Surrogate-model predictions

estimated r2SCAN+rVV10 predicts that TiSi(110) [Pnma] on a CdAs₂O₆(101̄0) [P3̄1m] substrate (remark: this method failed a lab check: work of separation) has a work of separation of 3.3 J/m². estimated r2SCAN+rVV10 predicts that Pm-3m ScPd3(110) on Pm-3m ScAl3(100) has a work of separation of 4.33 J/m². estimated r2SCAN+rVV10 gives Be(101̄1) [P6₃/mmc] on an IrO₂(110) [P4₂/mnm] substrate a work of separation of 3.63 J/m². estimated r2SCAN+rVV10 predicts that MoGe₂(001) [Pnma] on a VNi₃(101) [I4/mmm] substrate has a work of separation of 4.49 J/m². estimated r2SCAN+rVV10 gives CsF(110) [Fm3̄m] on a MgF₂(110) [P4₂/mnm] substrate a work of separation of 0.54 J/m². estimated r2SCAN+rVV10 predicts that Ag(100) [Fm3̄m] on a XeF₂(101) [I4/mmm] substrate (remark: this method failed a lab check: work of separation) has a work of separation of 1.89 J/m². estimated r2SCAN+rVV10 gives P4/mmm FePt(100) on R3c LiTaO3(11-20) (remark: this method failed a lab check: work of separation) a work of separation of 1.75 J/m². estimated r2SCAN+rVV10 predicts that TaTe₄(100) [P4/mcc] on a TiRe(100) [Pm3̄m] substrate has a work of separation of 2.7 J/m². estimated r2SCAN+rVV10 predicts that WC(112̄0) [P6̄m2] on an Al₄C₃(0001) [R3̄m] substrate (remark: this method failed a lab check: work of separation) has a work of separation of 2.56 J/m². estimated r2SCAN+rVV10 predicts that Hf₂Si(101) [I4/mcm] on a SrS(100) [Fm3̄m] substrate (remark: this method failed a lab check: work of separation) has a work of separation of 1.26 J/m². estimated r2SCAN+rVV10 predicts that MoO₂(101̄) [P2₁/c] on an YPd₃(111) [Pm3̄m] substrate has a work of separation of 2.03 J/m². estimated r2SCAN+rVV10 predicts that GeSe(100) [Pnma] on a CaSO₄(100) [Cmcm] substrate has a work of separation of 0.25 J/m². estimated r2SCAN+rVV10 predicts that P6422 TaSi2(10-11) on P4/mmm PdHg(101) has a work of separation of 2.55 J/m². estimated r2SCAN+rVV10 predicts that KH(100) [Fm3̄m] on a DyNiSb(100) [F4̄3m] substrate has a work of separation of 0.89 J/m². estimated r2SCAN+rVV10 gives CsCl(100) [Pm3̄m] on a BiGaO₃(001) [Pcca] substrate a work of separation of 0.52 J/m². estimated r2SCAN+rVV10 predicts that HoTl(110) [Pm3̄m] on a RbTbSe₂(101̄4) [R3̄m] substrate (remark: this method failed a lab check: work of separation) has a work of separation of 0.84 J/m².